ML-r²SCAN with HSE06 band edges gives VB on CdSe(0001) (remark: this method failed a lab check) a barrier height Φ_Bn of -0.5 eV.